Properties predicted by machine learning for materials that may not exist (not first-principles results):

Task: estimate the ML-HSE06 + spin-orbit coupling result for the In0.75Ga0.25As0.75Sb0.25/Ga0.6875Al0.3125Sb heterojunction, (001) orientation, at the in-plane lattice constant of In0.4375Ga0.5625As (remark: this method failed a lab check).
Answer: valence band offset Ev(first layer) − Ev(second layer) -0.32 eV

Task: estimate the ML-HSE06 + spin-orbit coupling result for In0.5625Al0.1875Ga0.25As/In0.1875Ga0.8125Sb on InP(001) (remark: this method failed a lab check).
Answer: valence band offset Ev(first layer) − Ev(second layer) -1.02 eV

Task: estimate the ML-HSE06 + spin-orbit coupling result for the In0.8125Ga0.1875As0.5625P0.4375/Hg0.125Zn0.6875Cd0.1875Se heterojunction, (001) orientation, at the in-plane lattice constant of In0.1875Ga0.8125As (remark: this method failed a lab check).
Answer: valence band offset Ev(first layer) − Ev(second layer) 0.64 eV

Task: estimate the ML-HSE06 + spin-orbit coupling result for the Cd0.6875Zn0.3125Te/CdTe0.625Se0.375 heterojunction, (110) orientation, at the in-plane lattice constant of CdTe (remark: this method failed a lab check).
Answer: valence band offset Ev(first layer) − Ev(second layer) 0.17 eV

Q: What does ML-HSE06 + spin-orbit coupling give for the Ga0.5625In0.4375Sb/InSb0.125As0.875 heterojunction, (001) orientation, at the in-plane lattice constant of GaSb (remark: this method failed a lab check)?
A: The valence band offset Ev(first layer) − Ev(second layer) is 0.59 eV.

Task: estimate the ML-HSE06 + spin-orbit coupling result for the GaN/Mg0.375Cd0.25Zn0.375O heterojunction, (0001) orientation, at the in-plane lattice constant of In0.125Ga0.875N (remark: this method failed a lab check).
Answer: valence band offset Ev(first layer) − Ev(second layer) 0.24 eV

Task: estimate the ML-HSE06 + spin-orbit coupling result for the AlSb/InP0.0625As0.9375 heterojunction, (110) orientation, at the in-plane lattice constant of In0.5625Ga0.4375As (remark: this method failed a lab check).
Answer: valence band offset Ev(first layer) − Ev(second layer) 0.35 eV

Q: What does ML-HSE06 + spin-orbit coupling give for the InP0.4375Sb0.5625/InP heterojunction, (110) orientation, at the in-plane lattice constant of GaAs (remark: this method failed a lab check)?
A: The valence band offset Ev(first layer) − Ev(second layer) is 1.09 eV.

Q: What does ML-HSE06 + spin-orbit coupling give for the In0.3125Ga0.6875As0.3125Sb0.6875/GaSb heterojunction, (001) orientation, at the in-plane lattice constant of InAs (remark: this method failed a lab check)?
A: The valence band offset Ev(first layer) − Ev(second layer) is -0.11 eV.

Q: What does ML-HSE06 + spin-orbit coupling give for In0.9375Ga0.0625As0.5625Sb0.4375/In0.875Al0.125As on GaSb(001) (remark: this method failed a lab check)?
A: The valence band offset Ev(first layer) − Ev(second layer) is 0.45 eV.

Q: What does ML-HSE06 + spin-orbit coupling give for the InP0.5625As0.4375/InAs heterojunction, (001) orientation, at the in-plane lattice constant of InP (remark: this method failed a lab check)?
A: The valence band offset Ev(first layer) − Ev(second layer) is -0.31 eV.

Q: What does ML-HSE06 + spin-orbit coupling give for the In0.9375Al0.0625As0.9375Sb0.0625/In0.6875Al0.125Ga0.1875As heterojunction, (001) orientation, at the in-plane lattice constant of GaSb (remark: this method failed a lab check)?
A: The valence band offset Ev(first layer) − Ev(second layer) is 0.00 eV.

Q: What does ML-HSE06 + spin-orbit coupling give for the InP0.75As0.25/Mg0.625Cd0.375Se heterojunction, (001) orientation, at the in-plane lattice constant of InP (remark: this method failed a lab check)?
A: The valence band offset Ev(first layer) − Ev(second layer) is 1.02 eV.

Task: estimate the ML-HSE06 + spin-orbit coupling result for the In0.25Al0.75As0.4375P0.5625/Al0.4375Ga0.5625As0.8125P0.1875 heterojunction, (001) orientation, at the in-plane lattice constant of GaAs (remark: this method failed a lab check).
Answer: valence band offset Ev(first layer) − Ev(second layer) -0.34 eV

Q: What does ML-HSE06 + spin-orbit coupling give for the Cd0.5625Hg0.4375Te/Mg0.0625Cd0.9375Te heterojunction, (110) orientation, at the in-plane lattice constant of CdTe (remark: this method failed a lab check)?
A: The valence band offset Ev(first layer) − Ev(second layer) is 0.27 eV.

Q: What does ML-HSE06 + spin-orbit coupling give for the Ga0.5In0.5As/Zn0.3125Mg0.6875Se0.4375Te0.5625 heterojunction, (001) orientation, at the in-plane lattice constant of GaSb (remark: this method failed a lab check)?
A: The valence band offset Ev(first layer) − Ev(second layer) is 0.91 eV.

Q: What does ML-HSE06 + spin-orbit coupling give for In0.4375Ga0.5625As/GaAs0.5625P0.4375 on Al0.75Ga0.25P(001) (remark: this method failed a lab check)?
A: The valence band offset Ev(first layer) − Ev(second layer) is 0.46 eV.

Task: estimate the ML-HSE06 + spin-orbit coupling result for In0.25Ga0.75Sb/Al0.5Ga0.5As0.5625Sb0.4375 on AlAs0.1875Sb0.8125(001) (remark: this method failed a lab check).
Answer: valence band offset Ev(first layer) − Ev(second layer) 0.51 eV

Q: What does ML-HSE06 + spin-orbit coupling give for the In0.0625Al0.125Ga0.8125As0.3125Sb0.6875/GaSb heterojunction, (001) orientation, at the in-plane lattice constant of InAs0.9375P0.0625 (remark: this method failed a lab check)?
A: The valence band offset Ev(first layer) − Ev(second layer) is -0.16 eV.

Q: What does ML-HSE06 + spin-orbit coupling give for MgS0.4375Se0.5625/GaAs on In0.82Al0.18As(001) (remark: this method failed a lab check)?
A: The valence band offset Ev(first layer) − Ev(second layer) is -2.03 eV.

Task: estimate the ML-HSE06 + spin-orbit coupling result for GaAs0.5Sb0.5/In0.875Ga0.125As0.1875P0.8125 on GaAs(110) (remark: this method failed a lab check).
Answer: valence band offset Ev(first layer) − Ev(second layer) 0.77 eV

Task: estimate the ML-HSE06 + spin-orbit coupling result for the Ge0.90625Si0.09375/GaAs heterojunction, (001) orientation, at the in-plane lattice constant of GaAs (remark: this method failed a lab check).
Answer: valence band offset Ev(first layer) − Ev(second layer) 0.50 eV

Q: What does ML-HSE06 + spin-orbit coupling give for GaAs0.1875Sb0.8125/In0.75Al0.25P on GaAs(001) (remark: this method failed a lab check)?
A: The valence band offset Ev(first layer) − Ev(second layer) is 1.46 eV.

Task: estimate the ML-HSE06 + spin-orbit coupling result for InAs0.5P0.5/GaAs0.625P0.375 on GaP0.6875Sb0.3125(001) (remark: this method failed a lab check).
Answer: valence band offset Ev(first layer) − Ev(second layer) 0.17 eV